crystal & symmetry & theory & valence-band spin splitting [meV] \\
\hline
monoclinic Na₅H₃F₂ & #12 & ML-r2SCAN + spin-orbit coupling & 0.00 \\
ZrNF & Pmmn & ML-r2SCAN + spin-orbit coupling & 0.00 \\